Surrogate-model predictions for materials that may not exist (not calculations):

Compound  Symmetry  Method  Average electron effective mass [m0]
orthorhombic Rb2LiAlAs2  Ibam, #72  ML-r²SCAN+rVV10  0.3
hexagonal Al2SeTe4  P-6, #174  ML-r²SCAN+rVV10  0.5